Note: every value here is a machine-learned estimate of the named method's result; none was calculated or measured. Some random noise has been added.

If you need the relaxed work of separation (cost per unit area of detaching the film, with the impurity on the more favourable face) for the Zn (0001)-on-Ti-terminated Ti2AlC (0001) interface carrying boron at a dose of 3.5e14 cm^-2 (remark: this method has passed no lab check, and failed one on pairs that react), ML-r2SCAN+rVV10 gives 3.6 J m⁻².
Q: What is the ML-r²SCAN interfacial work of separation (both surfaces relaxed, impurity retained by the one that binds it more strongly) for Sb (0001) bonded to B-terminated ScB2 (11-21) with a sheet density of 4.8e14 hydrogen atoms per cm² in between (remark: not checked against measurements)? A: 0.6 J m⁻².
ML-r²SCAN | the Na (110)/N-terminated ε-TaN-structured TaN (11-21) interface with carbon at a dose of 8.6e14 cm^-2 (remark: not checked against measurements) | relaxed interfacial work of separation | 1.1 J m⁻²
The ML-r²SCAN data give the impurity-modified work of separation for the Cu (001)/W2C (111) boundary decorated with 8.2 atoms/nm² of hydrogen (remark: not checked against measurements) as 2.25 J m⁻².
The table lists the ML-r2SCAN+rVV10 interfacial work of separation (both surfaces relaxed, impurity retained by the one that binds it more strongly) for the Ta (110)/MoSi2 (001) interface with 10.9 atoms/nm² of carbon (remark: this method has passed no lab check, and failed one on pairs that react) as 2.2 J m⁻².
Our ML-r2SCAN+rVV10 estimate of the relaxed work of separation for the Ni (111)/AlN (10-10) stack with an amount of fluorine equivalent to 0.50 ML between the layers (remark: this method failed its lab check) is 1.9 J m⁻².
With exchange and correlation described by ML-r²SCAN, the relaxed work of separation (impurity left on the energetically preferred surface) for the Au (001)/TaB (101) interface with 10.2 atoms/nm² of fluorine (remark: not checked against measurements) is about 0.1 J m⁻².
In this work, the separation energy per unit area (after relaxation, impurity kept on the side that minimizes the energy) for TiB (101) coated with Mg (0001), with chromium at 4.3 atoms per nm² at the boundary (remark: not checked against measurements) at the ML-r²SCAN level is about 2.58 J m⁻².
ML-r²SCAN predicts the relaxed work of separation (cost per unit area of detaching the film, with the impurity on the more favourable face) for Nb (110) on V2C (111) with 6.7 atoms of nitrogen per square nanometre where the two meet (remark: not checked against measurements) to be 3.9 J m⁻².
Entry for Sn (100) bonded to VC (110) with 9.6 atoms/nm² of silicon in between (remark: this method has passed no lab check, and failed one on pairs that react): ML-r2SCAN+rVV10 work of separation after relaxation = 1.4 J m⁻².
